Machine-learning estimates, not calculations

{"formula": "Fe(110)/SiC(110) (zinc blende structure)", "xc": "ML-r²SCAN+rVV10", "remark": "this method failed its lab check", "work of separation [J/m²]": 3.86}
{"formula": "rhombohedral NaHF2(01-12) on cubic TiCoSb(110)", "xc": "ML-r²SCAN+rVV10", "work of separation [J/m²]": 0.5}
{"formula": "tetragonal CoGa3(001) on hexagonal LaGa2(10-12)", "xc": "ML-r²SCAN+rVV10", "work of separation [J/m²]": 2.5}
{"formula": "body-centered cubic Nb(100) on body-centered cubic Mo(100)", "xc": "ML-r²SCAN+rVV10", "work of separation [J/m²]": 5.33}
{"formula": "α-V3S(100) on anti-Ruddlesden-Popper Na4OI2(001)", "xc": "ML-r²SCAN+rVV10", "remark": "this method failed a lab check: work of separation", "work of separation [J/m²]": 0.76}
{"formula": "cubic RhSi(111) on cubic Si(111)", "xc": "ML-r²SCAN+rVV10", "remark": "this method failed a lab check: work of separation", "work of separation [J/m²]": 3.75}
{"formula": "Fd-3m LaNi2(111) on I4/mmm TiAl3(001)", "xc": "ML-r²SCAN+rVV10", "work of separation [J/m²]": 2.59}
{"formula": "hexagonal close-packed Os(0001) on cubic RuAl(100)", "xc": "ML-r²SCAN+rVV10", "work of separation [J/m²]": 5.52}
{"formula": "P63/m Nb3Se4(11-20) on P4/mmm TaRu(110)", "xc": "ML-r²SCAN+rVV10", "work of separation [J/m²]": 2}
{"formula": "cubic TaIr3(100) on cubic TiIr3(100)", "xc": "ML-r²SCAN+rVV10", "work of separation [J/m²]": 8.07}
{"formula": "Fm-3m CaS(100) on I-42d ZnGeAs2(100)", "xc": "ML-r²SCAN+rVV10", "work of separation [J/m²]": 0.68}
{"formula": "orthorhombic BaPd(111) on trigonal MgBr2(0001)", "xc": "ML-r²SCAN+rVV10", "remark": "this method failed a lab check: work of separation", "work of separation [J/m²]": 0.33}
{"formula": "tetragonal AlInAs2(100) [zincblende (110)] on tetragonal AlGaAs2(112) [zincblende (110)]", "xc": "ML-r²SCAN+rVV10", "work of separation [J/m²]": 1.88}
{"formula": "hexagonal Cr2AlC(0001) on palmierite-type Ba3P2O8(0001)", "xc": "ML-r²SCAN+rVV10", "remark": "this method failed a lab check: work of separation", "work of separation [J/m²]": 0.53}
{"formula": "trigonal BaZnO2(10-12) on cubic GaAs(110)", "xc": "ML-r²SCAN+rVV10", "work of separation [J/m²]": 1.57}
{"formula": "body-centered cubic Na(100) on antifluorite Ir2P(100)", "xc": "ML-r²SCAN+rVV10", "work of separation [J/m²]": 1.9}
{"formula": "tetragonal Ba4Sb2O(001) on tetragonal SrMoO4(001)", "xc": "ML-r²SCAN+rVV10", "work of separation [J/m²]": 0.68}
{"formula": "TaN(11-20) (P-62m) on cubic Sc3InN(100)", "xc": "ML-r²SCAN+rVV10", "work of separation [J/m²]": 3.33}
{"formula": "tetragonal ZrS(001) on cubic BaSe(100)", "xc": "ML-r²SCAN+rVV10", "remark": "this method failed a lab check: work of separation", "work of separation [J/m²]": 0.41}
{"formula": "Pm-3m PrHg(110) on C2/m Lu2Si2O7(110)", "xc": "ML-r²SCAN+rVV10", "remark": "this method failed a lab check: work of separation", "work of separation [J/m²]": 1.02}
{"formula": "trigonal Mg3Sb2(10-11) on monoclinic LaNbO4(22-1)", "xc": "ML-r²SCAN+rVV10", "work of separation [J/m²]": 0.98}
{"formula": "P63/mmc ScTe(10-13) on Fm-3m Co2FeAl(111)", "xc": "ML-r²SCAN+rVV10", "work of separation [J/m²]": 3.31}
{"formula": "tetragonal Ga2Te5(101) on tetragonal InGaSb2(100) [zincblende (110)]", "xc": "ML-r²SCAN+rVV10", "work of separation [J/m²]": 0.52}
{"formula": "β-TeO3(11-20) on zircon-type TaBO4(110)", "xc": "ML-r²SCAN+rVV10", "work of separation [J/m²]": 1.6}